In3SiO6 (R-3, No. 148), In_Si + Si_In antisite pair, charge: 0 by ML-r2SCAN → formation energy of a close antisite pair 0.63 eV
Zr4FeS8 (C2/m, No. 12), Fe_Zr + Zr_Fe antisite pair, charge: 0 by ML-r2SCAN → formation energy of a close antisite pair 1.28 eV
HfIr6Zn5 (Cmmm), Ir and Hf on each other's sites, charge: 0 by ML-r2SCAN → formation energy of a close antisite pair 0.89 eV
PtSr2SbO6 (C2/m, No. 12), Sr_Pt + Pt_Sr antisite pair, charge: 0 by ML-r2SCAN → formation energy of a close antisite pair 2.88 eV